Estimates, from a fitted model

# ML-estimated thermal conductivity [W/(m K)]; ML-estimated melting point [kelvins]; ML-estimated Debye temperature [K]; ML-estimated coefficient of linear thermal expansion [10⁻⁶/K]; ML-estimated bulk modulus B [GPa]
Zn0.95Be0.05Se is 7.4 1673 280 8 66
Mg2Ga0.1Ge0.9 is 3.45 1257 458 16 53
ZnIn$_{1.9}$Ga$_{0.1}$S$_4$ is 3.18 1334 267 11 60
MgGa4Se7 is 1.66 1259 234 9 43.2
InGePd$_3$ is 16.3 1203 233 14 137
B$_5$FNi$_8$O$_{15}$ is 5.7 1741 618 10 159
CsTm$_3$S$_5$ is 1.59 1939 246 12 54
MnTl$_2$PbSe$_4$ is 0.476 929 138 13 30.7
Rb$_3$Bi$_2$Cl$_3$I$_6$ is 0.236 796 122 33 13.6
ordered Al$_{0.5}$In$_{0.5}$Sb is 7.0 953 244 5.4 52
rhombohedral LiDyS$_2$ (R$\bar{3}$m) is 2.67 1816 311 17 51
ZnGeP$_{0.81}$As$_{1.19}$ is 7.6 1105 356 7.2 75
AgP is 1.42 983 235 15 65
Rb$_2$Li$_3$Al$_3$Si$_3$S$_{13}$ is 1.37 1146 298 18 25.9
Sr$_3$FeCl$_9$ is 1.17 884 220 21 31.0
PbS0.45Se0.55 is 1.41 1290 171 20 52